Formula & Symmetry & System & Method & Remark & Result \\
\hline
Co2Nb4Te13 & C2/m & - & ML-r2SCAN+rVV10 & - & compression modulus 33.0 GPa \\
Ca4ZnCo3N4 & Pnma & - & ML-DFT (r2SCAN) & - & ρ(300 K) 31.6 μΩ cm \\
NdRh2Sn2 & C2/m & (110) slab & ML-r2SCAN+rVV10 & - & workfunction 3.55 eV \\
a-SiO2/a-HfO2 heterostructure with a ternary oxide interlayer of 50 cation% Nb and 50 cation% Sr & - & - & ML-DFT (r2SCAN) & a learned potential made the glass; this method failed a lab check; the HfO2 is largely crystalline & ΔV_T -0.678 V \\
TiS2 & R-3m & Ag_i defect & an ML model of the study of a defect (r2SCAN+rVV10, against HSE06's band edges) & further charges may be stable & E_f(defect) at E_F = (E_V + E_C)/2 for the most favorable chemical potentials 0.35 eV \\
Na2GeSeS2 & Cmc21 & - & ML-hybrid DFT (HSE06) & - & estimated bandgap 3.06 eV \\
Sc2GaNi2Au4 & Pm-3n & - & ML-DFT (r2SCAN) & - & compression modulus 142 GPa \\
NaSr3BiO6 & R-3c & - & ML-DFT (r2SCAN) & - & compression modulus 88 GPa \\
CsAlF4 & P21/m & - & ML-DFT (r2SCAN) & - & effective mass of electrons 0.50 m0 \\
Sr2NiSn2 & C2/m & (10-1) slab & ML-DFT (r2SCAN) & - & surface energy 0.61 J/m2 \\
BaAg5(0001) on a Bi2Te2Se(0001) substrate & - & - & ML-r2SCAN+rVV10 with HSE06 band edges & this method failed a lab check & φ_Bn -0.85 eV \\
FeInYF6 & C2 & - & ML-r2SCAN+U and HSE06 & - & static dielectric constant κ 13.2 \\